ML estimates for real and hypothetical materials.

With ML-r2SCAN+rVV10 and r2SCAN, we obtain for CsLaMgTe3 [Cmcm, orthorhombic] an effective LO phonon energy ħω_LO of 17.7 meV.
With ML-DFT-r2SCAN, we obtain for Zn2PdF6 [Cmce, orthorhombic] an effective LO phonon energy ħω_LO of 46.6 meV.
With ML-r2SCAN+rVV10 and r2SCAN, we obtain for SrYMnTe2Se [Cmcm, orthorhombic] an effective LO phonon energy ħω_LO of 21.3 meV.
Calculations on ScIrO3 [P-1, triclinic] with ML-DFT-r2SCAN yield an effective LO phonon energy ħω_LO of 61.4 meV.
With ML-DFT-r2SCAN, we obtain for Cs2KBe2F7 [P-421m, tetragonal] an effective LO phonon energy ħω_LO of 30.4 meV.
Calculations on Ge7SiF32 [I-43m, cubic] with ML-DFT-r2SCAN yield an effective LO phonon energy ħω_LO of 40.5 meV.
Calculations on CaSrMgP2 [Cmc21] with ML-r2SCAN+rVV10 and r2SCAN yield an effective LO phonon energy ħω_LO of 36.1 meV.
With ML-DFT-r2SCAN, we obtain for BaMgO2 [R-3m, rhombohedral] an effective LO phonon energy ħω_LO of 55.0 meV.
Calculations on SrBeSi2O6 [C2/c, monoclinic] with ML-DFT-r2SCAN yield an effective LO phonon energy ħω_LO of 69.9 meV.
Calculations on BaPd(BiO3)2 [C2/c, monoclinic] with ML-DFT-r2SCAN yield an effective LO phonon energy ħω_LO of 37.2 meV.
With ML-DFT-r2SCAN, we obtain for Ga2Ti2O7 [C2/m] an effective LO phonon energy ħω_LO of 75.6 meV.
Calculations on NH4HgNbO4 [Pna21, orthorhombic] with ML-DFT-r2SCAN yield an effective LO phonon energy ħω_LO of 49.7 meV.
With ML-r2SCAN+rVV10 and r2SCAN, we obtain for BaLaLiTe3 [Cmcm, orthorhombic] an effective LO phonon energy ħω_LO of 18.6 meV.
Calculations on ZnSe2O5 [Pbcn, orthorhombic] with ML-DFT-r2SCAN yield an effective LO phonon energy ħω_LO of 50.6 meV.
With ML-DFT-r2SCAN, we obtain for Ca2AcSbO6 [P21/c, monoclinic] an effective LO phonon energy ħω_LO of 55.2 meV.
Calculations on Mg2RuO4 [Ama2] with ML-DFT-r2SCAN yield an effective LO phonon energy ħω_LO of 69.0 meV.